Estimated by a model fitted to DFT

## monoclinic HfO2 (P21/c), P on O's site next to interstitial Cu
estimated HSE06 results
remark: shallow levels aren't counted
charge transition level (+7/+6) below the conduction band minimum: 4.47 eV